Estimates, from a fitted model

ML-estimated bandgap [eV]:
Zn₀.₀₄Cd₀.₉₆S | 2.46
LiI₀.₆Br₀.₄ | 6.06
Pb₀.₉₃Sr₀.₀₇S | 0.70
SnSb0.53Bi1.47Te4 | 0.21
NaSi₀.₃Ge₀.₇ | 1.27
Ag₂In₂GeSe₄.₈S₁.₂ | 1.73
Al₀.₉Ga₀.₁N [P6₃mc] | 5.67
AgAl2In3Te8 [P-42m] | 1.06
Sr2Ta6V4NiO28 | 2.36
NiS₁.₆Se₀.₄ | 0.34
Li₂.₇Rb₀.₃N | 1.95
Ge0.05Te0.95Cl4 | 2.85
CsTa₀.₉₉Ru₀.₀₁WO₆ [Fd3̄m] | 3.43
Pr₀.₄Ga₁.₆O₃ | 4.49
Ba2HP | 1.45
In₀.₇₇Ga₀.₂₃P | 1.64